Neither calculated nor measured, every value below is a machine-learned model's estimate of what the named method would find. Some random noise has been added.

We report the surrogate HSE E_b for neutral defects (energy cost of separating the pair) for Bi on S's site next to interstitial Ru in zinc-blende ZnS (F-43m) as 3.17 eV.
The short answer is that the surrogate HSE binding energy (positive if they attract) (between neutral defects) for the manganese-tantalum pair (Mn$_{Ga}$–Ta$_{i}$) in zinc blende GaAs (F$\bar{4}$3m, cubic) is about 2.33 eV.
Evaluating the binding energy Eb for neutral pair from neutral constituents (energy released on pairing) for a pair made of substitutional Hf on the Sn site and substitutional Br on the O site in cassiterite (tin dioxide) with surrogate HSE gives 0.5 eV.
We report the surrogate HSE binding energy Eb (isolated defects minus complex) for neutral defects for Nb_i-O_i in ceria (cerium dioxide) (Fm-3m, #225) as 2.5 eV.
In surrogate HSE, the E_bind for neutral pair from neutral constituents (positive if bound) associated with the Zn_Ga–Te_As center in zinc-blende AsGa is about 1.7 eV.
For the titanium–germanium complex (Ti_In–Ge_In) in CuAu-I ordered In₀.₅Ga₀.₅As (P4̄m2, #115, chemically ordered alloy), the surrogate HSE binding energy (positive means attraction) for neutral defects is about 0.30 eV.
Surrogate HSE puts the E_bind for neutral defects (energy released on pairing) for the (C_Te–H_Te) defect complex in zincblende zinc telluride at 1.4 eV.
Turning to the Y_Ga–Zr_i complex in gallium(III) antimonide (GaSb), the surrogate HSE association energy for neutral defects (positive = bound) amounts to about 0.7 eV.
We report the surrogate HSE pair dissociation energy (energy needed to split the neutral pair into isolated neutral defects) for the nearest-neighbour pair of silicon at a site normally held by W and an extra manganese atom on the monolayer in monolayer WSe2 as 4.2 eV.
Within surrogate HSE, the binding energy (> 0 is attractive) for neutral defects for As on N's site next to interstitial Zn in wurtzite GaN (P63mc) comes to about 1.0 eV.
At the surrogate HSE level, the Eb (energy cost of separating the pair) for neutral defects for interstitial B next to interstitial Ta in zinc-blende CdTe (F-43m) is 2.9 eV.
Q: What is the surrogate HSE association energy for neutral defects (energy released on pairing) for the Te(S)–Cu(i) complex in molybdenite (MoS2) (#194)? A: about -0.15 eV.
